Estimated by a model fitted to DFT

| compound | space group | system | method | result |
|---|---|---|---|---|
| zinc-blende silicon carbide | - | Co substitutional on C paired with a Ge substitutional on Si | ML-estimated HSE06 | E_bind (Co_C[1-] + Ge_Si[0] → (Co_C–Ge_Si)[1-], isolated defects minus complex) 0.03 eV |
| zinc-blende SiGe | - | P substitutional on Ge paired with an interstitial Li atom, an ordered alloy | surrogate HSE06 | E_bind (Fermi energy at the valence band edge, isolated defects minus complex) -0.43 eV |
| alpha-alumina | - | Cu substitutional on Al paired with a P substitutional on O | surrogate HSE06 | E_bind (Cu_Al[1-] + P_O[2+] → (Cu_Al–P_O)[1+], isolated defects minus complex) 3.05 eV |
| Si (silicon) | - | I at a substitutional site paired with S at a substitutional site | ML-estimated HSE06 | E_bind (Fermi energy at the conduction band edge, isolated defects minus complex) 2.22 eV |
| bixbyite scandium oxide | - | Br substitutional on O paired with a S substitutional on O | ML-HSE06 | E_bind (neutral defects, isolated defects minus complex) 0.44 eV |
| β-silicon nitride | - | S substitutional on N paired with a Ti substitutional on Si | surrogate HSE06 | E_bind (S_N[1+] + Ti_Si[0] → (S_N–Ti_Si)[1+], isolated defects minus complex) 0.27 eV |
| 2H-tungsten disulfide | - | C substitutional on S paired with an interstitial Mn atom | estimated HSE06 | E_bind (C_S[1-] + Mn_i[2+] → (C_S–Mn_i)[1+], isolated defects minus complex) 2.12 eV |
| zinc-blende ZnSe | F-43m | interstitial K next to interstitial O | surrogate HSE06 | E_bind (K_i[1+] + O_i[0] → (K_i–O_i)[1+], isolated defects minus complex) 0.28 eV |
| Ge (germanium) | - | Ga at a substitutional site paired with Mg at a substitutional site | ML-estimated HSE06 | E_bind (neutral defects, isolated defects minus complex) -0.08 eV |
| ZnO (zinc oxide) | - | Mg substitutional on Zn paired with an interstitial Fe atom | ML-HSE06 | E_bind (Mg_Zn[0] + Fe_i[1+] → (Mg_Zn–Fe_i)[1+], isolated defects minus complex) 0.03 eV |
| beta-gallium oxide | C2/m, no. 12 | Si substitutional on Ga paired with an interstitial Li atom | surrogate HSE06 | E_bind (Si_Ga[1+] + Li_i[1+] → (Si_Ga–Li_i)[2+], isolated defects minus complex) -0.36 eV |
| Si2N2O | Cmc21 | Al on Si's site next to F on N's site | ML-HSE06 | E_bind (Al_Si[1-] + F_N[2+] → (Al_Si–F_N)[1+], isolated defects minus complex) 2.39 eV |
| m-zirconia | - | Ga substitutional on Zr paired with an interstitial Li atom | ML-estimated HSE06 | E_bind (Ga_Zr[1+] + Li_i[1+] → (Ga_Zr–Li_i)[2+], isolated defects minus complex) 0.47 eV |
| AlN (aluminum nitride) | - | Be substitutional on Al paired with a Te substitutional on N | ML-HSE06 | E_bind (neutral defects, isolated defects minus complex) 6.06 eV |
| zinc-blende InP | F-43m | Ti on In's site next to a vacancy of P | ML-estimated HSE06 | E_bind (Ti_In[0] + v_P[1-] → (Ti_In–v_P)[1-], isolated defects minus complex) 0.46 eV |
| MgO | Fm-3m | Te on O's site next to interstitial Cr | estimated HSE06 | E_bind (Fermi energy at mid-gap, isolated defects minus complex) 0.43 eV |